* orthorhombic KLiPaSe3 (No. 63), at 300 K: ML-r²SCAN+rVV10 lattice thermal conductivity without isotope scattering 2.1 W/mK
* YPb3/ZnO(0001): ML-r2SCAN interfacial energy γ -2.2 J/m2
* VPt3/CdTe(001): ML-r2SCAN interfacial energy γ 0.9 J/m2
* tetragonal KO (No. 139), As on the O site, in the growth that favours it most: ML-r²SCAN with HSE06 band edges (remark: further charges may be stable) ΔHf (EF = E_VBM + Eg/2) 4.8 eV
* tetragonal SbPTe3 (No. 88): ML-r²SCAN+rVV10, quasi-harmonic to first order mean linear thermal expansion coefficient at 300 K from r2SCAN 19 ppm/K
* AuIn2(111)/monolayer antimonene contact: ML-r²SCAN+rVV10 with HSE06 band edges (remark: this method failed a lab check) electron Schottky barrier 0.7 eV
* tetragonal Ca4Sn4Te7Se (No. 107): ML-r²SCAN+rVV10 predicted bandgap 0.5 eV
* tetragonal Ta4CoSi8Sn7 (No. 139), (114) slab: ML-r2SCAN work function Φ 4.4 eV
* amorphous As20Mg35Se45: ML-r²SCAN with HSE06's shift (remark: a learned potential made the glass; this method failed a lab check) predicted Tauc-plot optical bandgap 2.3 eV
* Si2MoAuBrO11 (Pca21): ML-r2SCAN high-frequency dielectric constant ε∞ (r2SCAN) 3.3
* orthorhombic GdMn2O4 (No. 57), (100) slab: ML-r²SCAN+rVV10 ionisation energy 3.8 eV
* orthorhombic BaCu2Se2(001)/hexagonal MoSe2(0001) heterostructure: ML-r²SCAN+rVV10 with HSE06 band edges ΔEv (BaCu2Se2 relative to MoSe2) 0.4 eV
* Rh(001) coating on PbO(001): ML-r²SCAN+rVV10 (remark: this method failed a lab check) ideal work of separation (W_sep) 1.4 J/m2
* Li2Mg3Si10C7 (C2), (10-1) surface: ML-r2SCAN ionisation energy 3.9 eV
* interface of Sr0.5Pb0.5Zr0.75Ti0.25O3 with NaTaO3, strained to La0.5Bi0.5ScO3 (001): an ML model of a dielectric-dependent hybrid + SOC (remark: this method failed a lab check) ΔEv (Sr0.5Pb0.5Zr0.75Ti0.25O3 relative to NaTaO3) 0.9 eV
* orthorhombic Ti13Mn2Ir12 (No. 71), (110) slab: ML-r2SCAN work function Φ 4.1 eV